Estimated by a model fitted to DFT

Formula & Symmetry & Case & Theory & Remark & Result \\
\hline
sphalerite ZnTe & - & Na–Se defect pair ($\mathrm{Na_{Zn}}$–$\mathrm{Se_{Te}}$) & surrogate HSE06 hybrid DFT & - & pairing energy for E$_{F}$ = E$_{v}$ + E$_{g}$/2 (> 0 is attractive) 0.37 eV \\
monoclinic ZrO$_{2}$ & P2$_{1}$/c, No. 14 & K–Mg defect pair ($\mathrm{K_{Zr}}$–$\mathrm{Mg_{Zr}}$) & surrogate HSE06 hybrid DFT & shallow levels aren't counted & trap level E$_{t}$ − E$_{v}$ (0/−) 1.06 eV \\
zinc-blende InP & - & As–Na defect pair ($\mathrm{As_{In}}$–$\mathrm{Na_{In}}$) & surrogate HSE06 hybrid DFT & - & pairing energy for neutral pair from neutral constituents (> 0 is attractive) 2.35 eV \\
La2O3 & P-3m1 & Cl migration by the vacancy mechanism, hexagonal, on O's site, paired with a vacancy of O, charge +1 & ML-estimated r2SCAN meta-GGA & - & migration barrier 2.6 eV \\